# Values estimated by a neural network for real and hypothetical materials (not first-principles results)

crystal & space group & theory & plasma frequency [eV] \\
\hline
AlIn₅La & P4/mmm, No. 123 & ML-r2SCAN meta-GGA & 5.77 \\
Ag₄Au₅La₆O₆ & P-6, No. 174 & ML-r2SCAN meta-GGA & 2.62 \\
CaCo2In5 & Immm & ML-r2SCAN meta-GGA & 2.77 \\
Mg5WRh6 & Immm & ML-r2SCAN meta-GGA & 3.84 \\
Pd₂Pt₉Ti & P4/mmm, No. 123 & ML-r2SCAN meta-GGA & 4.77 \\
MgOsTi₄V₁₄ & Cmmm, No. 65 & ML-r2SCAN meta-GGA & 2.62 \\
AgCu₂Sc₆ & Immm, No. 71 & ML-r2SCAN meta-GGA & 1.56 \\
Ni₆SiSn₂ & P-62m, No. 189 & ML-r2SCAN meta-GGA & 3.79 \\